Y₅Si₃ (I4/mcm) by ML-r2SCAN -> modulus of hydrostatic compression 69 GPa
Ni₄GeSi₃ (Pmm2) by ML-r2SCAN -> Pugh's ratio B/G 2.19
InSn₂U (I-42d) by ML-r²SCAN+rVV10 (remark: probably metallic, and in good metals electrons carry most of the heat) -> minimum lattice thermal conductivity 0.462 W m⁻¹ K⁻¹
La₃ScIr₂Bi₃ (P-62m) by ML-r2SCAN -> universal anisotropy index (5G_V/G_R + K_V/K_R − 6) 0.245